In place of calculations or measurements, all entries below give a machine-learned model's estimate of what the named method would yield. Some random noise has been added.

The relaxed work of separation (impurity left on the energetically preferred surface) that ML-predicted r2SCAN meta-GGA assigns to Sn(100) in contact with MoN(0001) across an interface containing Cl at an areal density of 7.9 nm^-2 (remark: not checked against measurements) is 0.82 J/m^2.
With the ML-predicted r2SCAN meta-GGA functional, the work of adhesion (energy per area to part the interface into relaxed surfaces, leaving the impurity where the energy is lower) for Cu3Au(111) bonded to rutile-structured TiO2(110) with 0.12 ML of Cl in between (remark: not checked against measurements) works out to 0.5 J/m^2.
Estimated work of adhesion (energy per area to part the interface into relaxed surfaces, leaving the impurity where the energy is lower) for a film of Au(001) on Y2SiO5(-111) with a sheet density of 1.3e15 Cr atoms per cm² at the interface (remark: this method failed a lab check: a work of adhesion's change between two substrates) (ML-predicted r2SCAN+rVV10): 1.9 J/m^2.
For the work of separation (relaxed, with the impurity staying on whichever surface gives the lower energy) for CaF2(111) coated with Ir(001), with N at 0.60 monolayer coverage at the boundary (remark: this method failed a lab check: a work of adhesion's change between two substrates), the ML-predicted r2SCAN+rVV10 value is 0.44 J/m^2.
The ML-predicted r2SCAN meta-GGA result for the work of adhesion (energy per area to part the interface into relaxed surfaces, leaving the impurity where the energy is lower) of the interface between Sn(100) and Ni2B(101) containing S at 5.0 atoms per nm² (remark: not checked against measurements) is 0.5 J/m^2.
ML-predicted r2SCAN+rVV10 predicts the relaxed separation work for a film of Ni(111) on rutile-structured TiO2(101) with S at an areal density of 9.3 nm^-2 at the interface (remark: this method failed a lab check: a work of adhesion's change between two substrates) to be 0.48 J/m^2.
Modelling the interface between Pb(001) and Mo2C(111) containing Cl at a dose of 1.3e15 cm^-2 (remark: this method has passed no lab check, and failed one on pairs that react) with ML-predicted r2SCAN+rVV10, one finds that the work of separation (relaxed separated slabs minus the joined interface, per unit area, with the impurity on its preferred side) is 1.5 J/m^2.
In the case of Cd(0001) bonded to B-ended ZrB2(0001) with 11.5 O atoms per square nanometre in between (remark: not checked against measurements), the relaxed work of adhesion from ML-predicted r2SCAN meta-GGA is 0.4 J/m^2.
The work of separation (relaxed separated slabs minus the joined interface, per unit area, with the impurity on its preferred side) obtained with ML-predicted r2SCAN+rVV10 for Ti-ended TiB2(0001) covered first with 1.3e15 atoms/cm² of C and then with La(111) (remark: this method has passed no lab check, and failed one on pairs that react) is about 4.2 J/m^2.
The ML-predicted r2SCAN meta-GGA separation energy per unit area (after relaxation, impurity kept on the side that minimizes the energy) for the Al(111)/MgB-ended MgB2(10-14) junction incorporating N impurities at 6.8e14 cm⁻² (remark: not checked against measurements) is 2.2 J/m^2.
With ML-predicted r2SCAN meta-GGA, the impurity-modified work of separation for the K(110)/TaN-ended tungsten carbide-structured TaN(10-11) boundary decorated with 5.7e14 atoms/cm² of Cl (remark: not checked against measurements) is 0.55 J/m^2.
Estimated relaxed separation energy per unit area for Ir(111) bonded to CaSnO3(001) with an amount of O equivalent to 0.57 ML in between (remark: this method failed a lab check: a work of adhesion's change between two substrates) (ML-predicted r2SCAN+rVV10): 0.6 J/m^2.
Next is the Sn(100)-on-BaO(001) interface carrying 4.4 B atoms per square nanometre (remark: this method failed a lab check: a work of adhesion's change between two substrates), where ML-predicted r2SCAN+rVV10 puts the separation energy per unit area (after relaxation, impurity kept on the side that minimizes the energy) at 1.38 J/m^2.
Note on the interface between Na(110) and polar orthorhombic hafnia-structured ZrO2(210) containing a sheet density of 6.9e14 F atoms per cm² (remark: not checked against measurements): relaxed work of separation with ML-predicted r2SCAN meta-GGA is about 1.4 J/m^2.
Our ML-predicted r2SCAN meta-GGA estimate of the relaxed separation work for CuAu(101) on ZnF2(110) with 8.1 B atoms per square nanometre trapped beneath the film (remark: not checked against measurements) is 0.64 J/m^2.
The ML-predicted r2SCAN+rVV10 number for the relaxed separation work (lower of the values for leaving the impurity on the film or on the substrate) of a film of CuPd(110) on VN(001) with 6.6 atoms/nm² of O at the interface (remark: this method has passed no lab check, and failed one on pairs that react) is about 1.1 J/m^2.
